Estimated by a model fitted to DFT

Task: estimate the ML-predicted DFT-HSE06 result for the Fe-Sc pair (Fe_i–Sc_Al) in cubic AlAs.
Answer: complex binding energy (energy cost of separating the pair) for (Sc_Al–Fe_i)²⁺ formed from Sc_Al⁰ + Fe_i²⁺ 0.23 eV

Task: estimate the estimated DFT-HSE06 result for Mn on Ga's site next to Zn on Ga's site in β-Ga2O3 [C2/m].
Answer: complex binding energy (energy cost of separating the pair) for (Mn_Ga–Zn_Ga)⁰ formed from Mn_Ga¹⁺ + Zn_Ga¹⁻ 0.57 eV

Q: What does ML-estimated DFT-HSE06 give for Ba on Hf's site next to Fe on Hf's site in monoclinic HfO2 [P21/c]?
A: The complex binding energy (energy cost of separating the pair) for neutral pair from neutral constituents is 1.2 eV.

Q: What does ML-predicted DFT-HSE06 give for the P-Be pair (P_Mg–Be_Mg) in rock-salt MgO (remark: shallow levels aren't counted)?
A: The (1+/1−) level relative to the valence band maximum is 5.15 eV.

Q: What does ML-estimated DFT-HSE06 give for Si on Al's site next to Sn on Al's site in wurtzite AlN [P63mc]?
A: The complex binding energy (energy cost of separating the pair) for (Si_Al–Sn_Al)²⁻ formed from Si_Al¹⁻ + Sn_Al¹⁻ is 1.04 eV.

Q: What does ML-DFT-HSE06 give for the Ba-B pair (Ba_Zr–B_Zr) in monoclinic ZrO2?
A: The complex binding energy (energy cost of separating the pair) for (B_Zr–Ba_Zr)⁰ formed from B_Zr⁰ + Ba_Zr⁰ is 2.14 eV.

Q: What does ML-DFT-HSE06 give for the N-P pair (N_i–P_As) in zinc-blende GaAs (remark: shallow levels aren't counted)?
A: The (0/1−) level relative to the valence band maximum is 0.67 eV.

Task: estimate the surrogate DFT-r2SCAN result for interstitial Ru diffusion in diamond-cubic Ge (q=+1).
Answer: migration barrier 0.59 eV

Task: estimate the estimated DFT-HSE06 result for the W-Re pair (W_Al–Re_Al) in rhombohedral perovskite AlLaO3 (remark: shallow levels aren't counted).
Answer: (5+/4+) level relative to the valence band maximum 2.5 eV

Q: What does ML-predicted DFT-HSE06 give for the Ge-Ag pair (Ge_Si–Ag_Si) in diamond cubic Si [Fd-3m] (remark: shallow levels aren't counted)?
A: The (1+/0) level relative to the valence band maximum is 0.19 eV.

Task: estimate the ML-predicted DFT-HSE06 result for the Ge-Al pair (Ge_Cu–Al_Cu) in cuprite (Cu2O) (remark: shallow levels aren't counted).
Answer: (0/1−) level's depth below the conduction band minimum 0.04 eV

Q: What does ML-predicted DFT-HSE06 give for P on In's site next to interstitial Cu in bixbyite In2O3 [Ia-3]?
A: The complex binding energy (energy cost of separating the pair) for (P_In–Cu_i)³⁺ formed from P_In²⁺ + Cu_i¹⁺ is 0.07 eV.

Task: estimate the ML-predicted DFT-HSE06 result for the vacancy-B pair (v_Si–B_Si) in alpha-quartz SiO2 [P3221].
Answer: complex binding energy (energy cost of separating the pair) for neutral pair from neutral constituents 1.58 eV

Task: estimate the ML-DFT-HSE06 result for the F-vacancy pair (F_i–v_Te) in ZnTe [F-43m] (remark: shallow levels aren't counted).
Answer: (1+/1−) level relative to the valence band maximum 1.38 eV

Task: estimate the ML-predicted DFT-HSE06 result for B on Zn's site next to Na on Zn's site in wurtzite ZnO [P63mc].
Answer: complex binding energy (energy cost of separating the pair) for (B_Zn–Na_Zn)⁰ formed from B_Zn¹⁺ + Na_Zn¹⁻ 0.79 eV

Task: estimate the ML-predicted DFT-HSE06 result for the Sb-Lu pair (Sb_i–Lu_Ga) in zinc-blende GaSb [F-43m] (remark: shallow levels aren't counted).
Answer: (0/1−) level's depth below the conduction band minimum 0.18 eV